At the ML-r2SCAN level, La₂AgAuGa₂ (No. 187) shows a Drude plasma frequency of 3.3 eV.

According to ML-r2SCAN+rVV10 with HSE06 band edges, the Re(Mo) defect in MoSeS (No. 164) (optimal growth conditions for forming the defect) (remark: further charges may be stable) has a midgap formation energy of 0.7 eV.

At the ML-r2SCAN level, Sc₂Al₃Ge (No. 166) shows a compression modulus of 95 GPa.

According to ML-r2SCAN with HSE06 band edges, the Hᵢ defect in Mg₃ZrO₅ (No. 12) (optimal growth conditions for forming the defect) (remark: further charges may be stable) has a midgap formation energy of 0.6 eV.

At the ML-r2SCAN+U, with HSE06's ε∞ level, Ta₂V₄O₉ (No. 150) shows a static dielectric constant ε0 of 14.

At the ML-r2SCAN+rVV10 level, melt-quenched amorphous 25.7Nb₂O₅·40.3ZrO₂·13.2La₂O₃·20.8WO₃ (remark: a learned potential made the glass) shows a density ρ of 5.4 g/cc.

According to ML-r2SCAN+rVV10, the Nb(110)/TiO2-ended SrTiO₃(001) interface (remark: this method failed a lab check) has a work of separation (WoS) of 2.6 J/m².

At the ML-r2SCAN+rVV10 with HSE06 band edges level, monolayer α-In2Se3 (octahedral In down) on Re(0001) (remark: this method failed a lab check) shows an n-type Schottky barrier height of -0.2 eV.

At the ML-r2SCAN level, Mg4FeCuB2Pd12 (Cmm2) shows a heat of formation of -0.4 eV/atom.

At the ML-r2SCAN+rVV10 level, Li₂MgC₃ (No. 118) shows a shear modulus G of 57 GPa.

According to ML-r2SCAN, MnCo3Ni3Ge6 (P4/mmm) has a Drude plasma frequency of 3.7 eV.

According to ML-HSE06, Gd₂GaBO₆ (No. 14) has an ion-clamped dielectric constant of 4.0.

According to ML-r2SCAN, Be₂Sn₇O₁₆ (No. 148) has a mean linear CTE at room temperature of 4 ppm/°C.

At the ML-r2SCAN level, Gd3ZrPo4 (Pm-3m) shows an estimated energy gap of 0.0 eV.

According to ML-r2SCAN, Na₂PdRhF₈ (No. 100) has a mh of 10 m₀.

At the ML-r2SCAN level, Zr2In7GaSe24 (Cm) shows an electronic contribution to the dielectric constant from r2SCAN of 8.

According to ML-HSE06, on the structure from r2SCAN, GdAlCrInO₆ (No. 11) has an ε∞ (HSE06) of 4.2.

According to ML-r2SCAN, a (10-10)-oriented ScNiSn surface (No. 164) has an E_vac − EF of 3.8 eV.

At the ML-r2SCAN+rVV10 level, bilayer LiTi2O4(OH) (remark: this method failed a lab check) shows an interlayer separation energy of 0.48 J/m².

According to ML-r2SCAN+rVV10 with HSE06 band edges, a film of cubic CaF₂(111) on orthorhombic GeS(100) has a band offset VBM(film) − VBM(substrate) of -4.7 eV.

According to ML-HSE06+D3, WSn₂ (No. 194) has a heat of formation of 0.3 eV/atom.

According to ML-r2SCAN+rVV10, Zr5FeS4 (Immm) has a shear modulus G of 68 GPa.

According to an ML model of a learned potential, melt-quenched amorphous Ga₂₂Sb₂₄Te₁₉S₃₅ has a density ρ of 4.7 g/cc.

At the ML-DD-RSH-CAM level, the Zr(Y) defect in BaY₂O₄ (No. 63) (remark: further charges may be stable) shows a (+/0) defect level above the top of the valence band of 5.4 eV.